| Formula | Symmetry | Method | Electronic part of the relative permittivity (εel) |
|---|---|---|---|
| C14H14N2O | P-1 | ML-r²SCAN | 2.99 |